Properties predicted by machine learning for materials that may not exist.

(110) LiGeB₃ surface (No. 205) by ML-r2SCAN -> surface energy per unit area 1.5 J m-2
(321) AlNiNb₆ surface (No. 200) by ML-r2SCAN -> surface energy per unit area 2.4 J m-2
La₀.₉Ca₀.₁O₁.₂₄N₀.₁₄/4H-SiC by ML-r2SCAN with hybrid band edges (remark: a learned potential made the glass; this method failed a lab check) -> conduction band offset (La₀.₉Ca₀.₁O₁.₂₄N₀.₁₄ minus 4H-SiC) -0.2 eV
Pt(100)/KMnF₃(111) interface by ML-r2SCAN+rVV10 (remark: this method failed a lab check) -> ideal work of separation 1.1 J m-2
Os(0001) on LiGaO2(010) (β-NaFeO2 structure) by ML-r2SCAN+rVV10 (remark: this method failed a lab check) -> ideal work of separation 1.7 J m-2
MgSr₃Br₈ (No. 186) by ML-HSE06+D3 -> estimated electronic band gap 5.4 eV
(213̄2) Y₅Mn₃Ge₂Rh₂₀ surface (No. 187) by ML-r2SCAN -> surface energy per unit area 2.0 J m-2
Sr0.5Pb0.5SnO3/AgTaO3 on BaTiO3(001) by an ML model of a dielectric-dependent hybrid + spin-orbit coupling (remark: this method failed a lab check) -> CBM of AgTaO₃ relative to Sr₀.₅Pb₀.₅SnO₃ -0.1 eV
NbW2B (Cmcm), (111) surface by ML-PBEsol -> surface energy per unit area 3.5 J m-2
(011̄3) TiS₈W₃ surface (No. 156) by ML-r2SCAN -> surface energy per unit area 1.1 J m-2
(210) NbTa₃ surface (No. 223) by ML-r2SCAN+rVV10 -> surface energy per unit area 2.8 J m-2
SnMnIn₂O₆ (No. 146) by ML-r2SCAN+U -> G-modulus 63 GPa
amorphous Fe70Y12B18 by ML-r2SCAN (remark: a learned potential made the glass) -> density 6.6 g/cm3
RuTi₂B₂ (No. 127) by ML-r2SCAN -> plasma frequency 3.0 eV
Sn₇In₂Ba₂ (No. 12) by ML-r2SCAN -> G-modulus 14 GPa
Sr2RhAg (P21/m), (001) surface by ML-r2SCAN -> workfunction 2.3 eV